Properties predicted by machine learning for possibly hypothetical materials:

| formula | space group | case | method | remark | result |
|---|---|---|---|---|---|
| In9Al15O32 | C2/m | - | ML-DFT-r2SCAN | - | energy of formation -2.68 eV per atom |
| Ni3CuGa2 | P-3m1 | (10-12) surface | an ML model of the study of adsorption in HSE06+D4 (starting from r2SCAN's structures) | - | adsorption energy of OH by HSE06+D4 -0.22 eV |
| Ca-Ta-Rh-Sn compound Ca2TaRhSn4 | Amm2 | (010) surface plane | ML-DFT-r2SCAN | - | work function 3.85 eV |
| Ag3Sn7Sb2As | Imm2 | - | ML-DFT-r2SCAN | - | bulk modulus 52 GPa |
| Ge20As15Te65 glass (at.%) | - | - | ML-r2SCAN+rVV10 | a learned potential made the glass | formation energy 0.08 eV/atom |
| Mg4VCr3Sb3Cl18F5 | P-1 | - | ML-r2SCAN+U | without LO-TO splitting | top optical phonon 472 cm⁻¹ |
| platinum palladium hafnium selenide Pt18Pd5HfSe18 | P1 | - | ML-r2SCAN+rVV10 | - | estimated band gap 0.00 eV |
| cadmium magnesium selenide Cd2MgSe3 | Imm2 | interstitial Se (Se_i) | ML-r2SCAN+rVV10 with HSE06 band edges | further charges may be stable | transition level above valence band (+1/0) 0.39 eV |